Machine-learning estimates, not calculations

TaN(10$\bar{1}$1) [P$\bar{6}$2m]/ZnGeN$_{2}$(010) [Pna2$_{1}$]
functional: estimated r2SCAN+rVV10
remark: this method failed a lab check: work of separation
work of separation: 2.5 J/m²

NbSb$_{2}$(20$\bar{1}$) [C2/m]/SnO$_{2}$(101) [P4$_{2}$/mnm]
functional: estimated r2SCAN+rVV10
remark: this method failed a lab check: work of separation
work of separation: 1.4 J/m²